A fitted model's guesses for real and hypothetical materials (not simulated directly).

* FIrSn [Pnma]: ML-r²SCAN phonon band center 179 1/cm
* CuZnSeO6 [P42nm, no. 102]: ML-r2SCAN+U hydrostatic pressure coefficient of the energy gap 2 meV/GPa
* Sr3Pt2O5 [Immm]: ML-r²SCAN ρ_calc 8.24 g/cm³
* orthorhombic PtGe2(010) on cubic MgSe(100): ML-r2SCAN+rVV10 with HSE06 band edges (remark: this method failed a lab check) ΦBp 1.62 eV